Surrogate-model predictions

{"formula": "m-ZrO2", "case": "complex of As on the Zr site and Ti substituting for Zr", "xc": "ML-estimated HSE06", "complex binding energy for total charge -1 [eV]": 0.22}
{"formula": "cuprite Cu2O", "case": "Ba on Cu's site next to interstitial K", "xc": "ML-predicted HSE06", "binding energy, neutral complex from neutral partners [eV]": -0.43}
{"formula": "β-Ga2O3", "case": "Mg on Ga's site next to Ta on Ga's site", "xc": "surrogate HSE06", "stabilization energy of the pair in Mg_Ga(0) + Ta_Ga(+2) → Mg_Ga–Ta_Ga(+2) [eV]": 0.34}
{"formula": "diamond cubic Si", "case": "interstitial Co next to interstitial F", "xc": "estimated HSE06", "defect-pair binding energy for Co_i(+1) + F_i(+1) → Co_i–F_i(+2) [eV]": -0.14}
{"formula": "monoclinic HfO2", "case": "Si_Hf-C_i pair", "xc": "ML-estimated HSE06", "neutral binding energy [eV]": 2.19}
{"formula": "c-BN", "case": "one Sb atom in place of a host B atom directly beside a single Ta atom replacing B", "xc": "surrogate HSE06", "complex binding energy with E_F at the valence band's top [eV]": -2.27}
{"formula": "zinc-blende ZnSe", "case": "K_i interstitial beside an Al_Zn substitution", "xc": "estimated HSE06", "Fermi-level-dependent binding energy at mid-gap [eV]": -0.35}
{"formula": "diamond", "case": "niobium substituting for carbon beside substitutional beryllium on the carbon sublattice", "xc": "ML-HSE06", "charge-neutral pair binding energy [eV]": 5.92}
{"formula": "litharge-type SnO", "case": "nearest-neighbor pair of phosphorus at an oxygen site and potassium in place of one tin atom", "xc": "estimated HSE06", "binding energy for K_Sn(-1) + P_O(-1) + 3 h⁺ → K_Sn–P_O(+1) [eV]": 0.88}
{"formula": "3C-SiC", "sg": "F-43m", "case": "O on C's site next to interstitial Cu", "xc": "ML-predicted HSE06", "binding energy (Fermi level at the conduction band's bottom) [eV]": 1.89}
{"formula": "HfSiO4", "sg": "I41/amd", "case": "nearest-neighbor pair of oxygen in place of one hafnium atom and indium substituting for hafnium", "xc": "surrogate HSE06", "reaction energy gain for In_Hf(-1) + O_Hf(+2) → In_Hf–O_Hf(+1) [eV]": 0.83}
{"formula": "theta-Al2O3", "case": "Be at an interstitial site adjacent to F at a site normally held by O", "xc": "ML-predicted HSE06", "binding energy of the -1 complex [eV]": 0.97}
{"formula": "crystalline InGaZnO4, with Ga and Zn ordered in rows", "case": "Ta_Zn-Te_O complex", "xc": "ML-predicted HSE06", "fixed-charge binding energy (q = +5) [eV]": -1.15}
{"formula": "zinc-blende AlAs", "case": "nearest-neighbor pair of a sodium atom at an interstitial site and a manganese interstitial", "xc": "ML-HSE06", "binding energy (positive if they attract) (Fermi level at mid-gap) [eV]": -0.14}
{"formula": "β-Si3N4", "sg": "P63/m", "case": "La_Si-Si_N pair", "xc": "surrogate HSE06", "fixed-charge binding energy for La_Si(+1) + Si_N(+2) → La_Si–Si_N(+3) [eV]": 4.29}
{"formula": "Hf0.5Zr0.5O2 in hafnia's polar orthorhombic form, with Hf and Zr in alternate (001) planes", "case": "Na_Hf substitutional defect in the first coordination shell of Ta at a site normally held by Zr", "xc": "ML-predicted HSE06", "fixed-charge binding energy for Na_Hf(+1) + Ta_Zr(+1) → Na_Hf–Ta_Zr(+2) [eV]": 0.09}
{"formula": "wurtzite GaN", "case": "complex of a Cd atom occupying a Ga site and Zn substituting for Ga", "xc": "ML-predicted HSE06", "binding energy of the +1 complex [eV]": 0.43}
{"formula": "rutile TiO2", "case": "Al_Ti-B_Ti pair", "xc": "estimated HSE06", "binding energy associated with Al_Ti(0) + B_Ti(+1) → Al_Ti–B_Ti(+1) [eV]": 0.85}
{"formula": "fluorite CaF2", "case": "nearest-neighbour pair of substitutional As on the F site and a single F vacancy", "xc": "estimated HSE06", "energy lowering upon pairing, As_F(+6) + v_F(+1) → As_F–v_F(+7) [eV]": -1.5}
{"formula": "SiGe, ordered as zinc blende (the real alloy is random)", "case": "cobalt atom at an interstitial site paired with a manganese interstitial", "xc": "ML-HSE06", "binding energy associated with Co_i(+1) + Mn_i(0) → Co_i–Mn_i(+1) [eV]": 0.42}
{"formula": "hexagonal La2O3", "case": "C at a La site next to interstitial O", "xc": "ML-predicted HSE06", "complex binding energy, C_La(-5) + O_i(-2) → C_La–O_i(-7) [eV]": -0.59}
{"formula": "α-quartz SiO2", "sg": "P3221", "case": "C on O's site next to interstitial Li", "xc": "ML-HSE06", "complex binding energy with E_F at the conduction band's bottom [eV]": 1.07}
{"formula": "zinc-blende InP", "sg": "F-43m", "case": "complex of Al replacing an In atom and an extra, interstitial N atom", "xc": "surrogate HSE06", "binding energy (positive if they attract) (Al_In(0) + N_i(0) → Al_In–N_i(0)) [eV]": 0.41}
{"formula": "wurtzite ZnO", "case": "As_Zn-F_O pair", "xc": "surrogate HSE06", "complex binding energy with E_F at mid-gap [eV]": -0.46}
{"formula": "In0.5Ga0.5As, with In and Ga in alternate (001) planes (the real alloy is mostly random)", "case": "K atom at an interstitial site beside a missing In atom", "xc": "ML-estimated HSE06", "charge-conserving binding energy for v_In(-2) + K_i(+1) + e⁻ → v_In–K_i(-2) [eV]": 1.08}
{"formula": "zinc-blende GaAs", "case": "interstitial Cu atom with Re at a site normally held by Ga as its nearest neighbour", "xc": "ML-HSE06", "neutral-state association energy [eV]": 0.81}
{"formula": "diamond-cubic Ge", "sg": "Fd-3m", "case": "Te on Ge's site next to interstitial vanadium (V, which isn't a vacancy)", "xc": "ML-estimated DFT-HSE06", "binding energy (isolated defects minus complex) for neutral defects [eV]": 0.64}
{"formula": "quartz-type GeO2", "case": "Na on Ge's site next to interstitial H", "xc": "ML-estimated HSE06", "neutral-state association energy [eV]": 5.82}
{"formula": "bixbyite Y2O3", "case": "Sc substituting for Y beside I replacing an O atom", "xc": "ML-HSE06", "binding energy (Fermi level at mid-gap) [eV]": 0.72}
{"formula": "bixbyite In2O3", "case": "beryllium in place of one indium atom next to substitutional nitrogen on the oxygen sublattice", "xc": "ML-predicted HSE06", "association energy for Be_In(-1) + N_O(+3) → Be_In–N_O(+2) [eV]": 2.83}
{"formula": "zircon, ZrSiO4", "case": "Li atom at an interstitial site beside C replacing an O atom", "xc": "ML-estimated HSE06", "complex binding energy, C_O(0) + Li_i(+1) → C_O–Li_i(+1) [eV]": 0.49}